Surrogate-model predictions

formula; symmetry; system; method; remark; result
c-BN; -; H interstitial as a nearest neighbour of a single Ag atom replacing B; ML-HSE06; -; binding energy (positive if they attract) (Ag_B(0) + H_i(+1) → Ag_B–H_i(+1)) 1.57 eV
hexagonal La2O3; -; Sb on the La sublattice with the Lu_La substitutional defect as its nearest neighbour; ML-predicted HSE06; -; binding energy (positive if they attract) (between neutral defects) 0.15 eV
monoclinic ZrO2; P21/c; single Fe atom replacing Zr directly beside substitutional Cl on the O site; ML-estimated HSE06; -; pair binding energy for a Fermi level at mid-gap 0.96 eV
bixbyite Y2O3; -; Ag at a site normally held by Y immediately neighbouring one Zn atom in place of a host Y atom; ML-estimated HSE06; -; binding energy for all-neutral constituents 1.02 eV
c-Si; -; nearest-neighbour pair of Ge occupying one Si site and the Si monovacancy; ML-estimated HSE06; -; fixed-charge binding energy for Ge_Si(0) + v_Si(-1) → Ge_Si–v_Si(-1) 0.44 eV
monoclinic HfO2; P21/c; Ni interstitial in the first coordination shell of the Cu_i defect; surrogate HSE06; -; pair binding energy at total charge +3 -0.15 eV
wurtzite GaN; -; Cu_i-Mn_i pair; ML-estimated HSE06; shallow levels aren't counted; +1/0 charge-state transition energy above the VBM 2.9 eV
α-Al2O3; R-3c; Li_Al-S_O pair; surrogate HSE06; -; binding energy for all-neutral constituents 3.37 eV
hafnon, HfSiO4; -; +2 state of interstitially diffusing Nb; estimated r2SCAN; -; energy barrier for diffusion (excluding formation) 0.55 eV
α-quartz SiO2; P3221; As on Si's site next to interstitial vanadium (V, which isn't a vacancy); ML-estimated HSE06; shallow levels aren't counted; transition level above valence band (0/-1) 6.68 eV
fluorite CaF2; -; nearest-neighbour configuration of the Y_Ca substitutional defect and interstitial Mn; estimated HSE06; shallow levels aren't counted; transition level below conduction band (+2/+1) 3.72 eV
monoclinic Ga2O3; -; zinc in place of one gallium atom beside silver on the gallium site; surrogate HSE06; shallow levels aren't counted; position of the 0/-1 level above the VBM 1.24 eV
ZnSe; -; Sb_int^-1, zinc-blende; surrogate HSE06; -; migration energy 0.78 eV
w-AlN; -; substitutional Zr on the Al site and one Co atom in an interstitial position side by side; ML-estimated HSE06; shallow levels aren't counted; ε(+2/+1) referenced to the valence band edge 3.6 eV
zinc-blende GaSb; -; Ge in interstitial configuration, q = -2; ML-estimated r2SCAN; -; migration barrier 0.96 eV
SiGe; F-43m; -1 state of Mn interstitial, ordered zinc-blende; ML-predicted HSE06; -; rate-limiting migration barrier 0.73 eV